Machine-learning estimates, not calculations

formula  theory  remark  work of separation [J/m²]
P-3m1 Ni2In3(10-10) on Pmc21 AlInN2(110) [wurtzite (10-10)]  ML-estimated r2SCAN+rVV10  this method failed a lab check: work of separation  1.94